Machine-learning estimates, not calculations

At the ML-estimated HSE06 level, an extra Mn atom between lattice sites adjacent to a single Co interstitial in diamond cubic Si shows a binding energy of the 0 complex of 0.75 eV.